Machine-learning estimates, not calculations

delafossite PtCoO₂ (0001)/cubic MgTe₂ (100) interface by estimated r²SCAN+rVV10 (remark: this method failed a lab check: work of separation) => work of separation 3 J/m²
Td-WTe₂ (001)/AlB2-type YSi₂ (101̄1) interface by estimated r²SCAN+rVV10 => work of separation 0.44 J/m²
B₂₇-TiB (101)/tetragonal TiAl₃ (101) interface by estimated r²SCAN+rVV10 => work of separation 3.97 J/m²
tetragonal TaO₂ (110)/rhombohedral Sb₂Te₃ (0001) interface by estimated r²SCAN+rVV10 (remark: this method failed a lab check: work of separation) => work of separation 0.6 J/m²
tetragonal W₅Si₃ (101)/cubic CsBr (110) interface by estimated r²SCAN+rVV10 (remark: this method failed a lab check: work of separation) => work of separation 0.6 J/m²
bcc Mo (110)/cubic TaN (100) interface by estimated r²SCAN+rVV10 => work of separation 4.01 J/m²
hexagonal SrPd₅ (101̄0)/B2 TiTc (100) interface by estimated r²SCAN+rVV10 => work of separation 4.4 J/m²
rock-salt TbAs (100)/cubic AlP (110) interface by estimated r²SCAN+rVV10 (remark: this method failed a lab check: work of separation) => work of separation 0.75 J/m²
β-TeO₃ (011̄2)/tetragonal TlInTe₂ (110) interface by estimated r²SCAN+rVV10 => work of separation 1.51 J/m²
TiSi₂ (001) [Cmcm]/tetragonal BaTe₂ (112) interface by estimated r²SCAN+rVV10 (remark: this method failed a lab check: work of separation) => work of separation 0.98 J/m²
β-Ta₂N (0001)/bcc Nb (110) interface by estimated r²SCAN+rVV10 => work of separation 5.35 J/m²
bcc Nb (110)/rhombohedral Sb₂Te₃ (0001) interface by estimated r²SCAN+rVV10 (remark: this method failed a lab check: work of separation) => work of separation 2.38 J/m²
fcc Al (100)/orthorhombic MgB₄ (100) interface by estimated r²SCAN+rVV10 (remark: this method failed a lab check: work of separation) => work of separation 1.31 J/m²
Re (0001) deposited on diamond-type C (110) by estimated r²SCAN+rVV10 (remark: this method failed its lab check) => work of separation 5.39 J/m²
orthorhombic Nb₃B₄ (101)/orthorhombic Zr₂Se (100) interface by estimated r²SCAN+rVV10 => work of separation 2.44 J/m²
cubic AlAs (110)/orthorhombic Sb₂Se₃ (101) interface by estimated r²SCAN+rVV10 => work of separation 0.84 J/m²
Im-3m W(100) on P42/mnm RuO2(100) by estimated r²SCAN+rVV10 => work of separation 4.72 J/m²
Fm-3m Cu(110) on P6/mmm ThIr5(10-10) by estimated r²SCAN+rVV10 => work of separation 3.84 J/m²
Pt (111) deposited on Al-terminated Ti₂AlC (0001) by estimated r²SCAN+rVV10 (remark: this method has passed no lab check, and failed one on pairs that react) => work of separation 4.92 J/m²
bcc Nb (110)/L12 Ni₃Si (100) interface by estimated r²SCAN+rVV10 => work of separation 5.18 J/m²
hexagonal Ti (101̄0)/rhombohedral Bi (011̄5) interface by estimated r²SCAN+rVV10 => work of separation 2.39 J/m²
tetragonal TiAl (110)/cubic CoGa (110) interface by estimated r²SCAN+rVV10 => work of separation 3.26 J/m²
hexagonal Nb₂GaC (0001)/hexagonal Mg (0001) interface by estimated r²SCAN+rVV10 => work of separation 3.23 J/m²
rhombohedral PtTe (0001)/tetragonal K₂PdCl₄ (201) interface by estimated r²SCAN+rVV10 (remark: this method failed a lab check: work of separation) => work of separation 0.22 J/m²